These calculated values have been blurred a little, so none is exact

approximate HSE06 predicts that substitutional Si on the Hf site and the O interstitial side by side in HfZrO4 [Pc] (an ordered alloy) has a +2/0 level relative to the VBM of 1.22 eV.
approximate HSE06 gives O in place of one N atom in Si2N2O [Cmc21] (remark: some electrons of O_N(-3) may be the host's own) a E(-1/-3) − E_VBM of 6.48 eV.
approximate HSE06 gives In on Ga's site next to a vacancy of Ga in zinc-blende GaAs (remark: In_Ga–v_Ga can rearrange into a lower defect) a transition level above valence band (-1/-2) of 0.71 eV.
approximate HSE06 gives the Ta_Hf substitutional defect next to Y occupying one Hf site in monoclinic HfO2 a ε(0/-1) referenced to the valence band edge of 5 eV.
approximate HSE06 gives a complex of a Fe_Ga substitution and a Li_Ga substitution in wurtzite GaN [P63mc] a ε(+1/0) referenced to the valence band edge of 0.29 eV.
approximate HSE06 predicts that Zn substituting for In beside Sn replacing an In atom in bixbyite In2O3 [Ia-3] has an energy of the +1/0 transition above the valence band top of 0.37 eV.
approximate HSE06 predicts that the Sr monovacancy next to a single O vacancy in antiferrodistortive SrTiO3 (remark: sensitive to the host's soft mode; the perfect host can distort, which the reference lacks; the host may rearrange around v_O–v_Sr(+2)) has a transition level above valence band (+2/0) of 0.4 eV.
approximate HSE06 gives Be substituting for Al next to substitutional Ti on the Al site in wurtzite AlN a transition level above valence band (-1/-2) of 5.34 eV.
approximate HSE06 gives a vacant Si site as a nearest neighbour of H at an interstitial site in 4H-SiC [P63mc] (remark: v_Si–H_i(+1) can rearrange into a lower defect; v_Si–H_i can rearrange into a lower defect; at or just beyond a band edge in HSE06) a position of the +1/0 level above the VBM of 0.12 eV.
approximate HSE06 predicts that a complex of C in place of one Si atom and Mg substituting for Si in α-quartz SiO2 (remark: C_Si–Mg_Si can rearrange into a lower defect) has a 0/-1 thermodynamic level (from VBM) of 2.57 eV.
approximate HSE06 predicts that Al on Ge's site next to S on Ge's site in germanium has a 0/-1 charge-state transition energy above the VBM of 0.94 eV.
approximate HSE06 predicts that N on O's site next to a vacancy of Mg in MgO [Fm-3m] (remark: N_O–v_Mg(+3) can rearrange into a lower defect; N_O–v_Mg can rearrange into a lower defect) has a transition level for +3/+1 relative to the VBM of 1.5 eV.